Machine-learning estimates for real and hypothetical materials

non-crystalline Al0.82Si0.18O1.299N0.194; ML-r2SCAN+rVV10 (remark: a learned potential made the glass); material density: 3.05 g/cm^3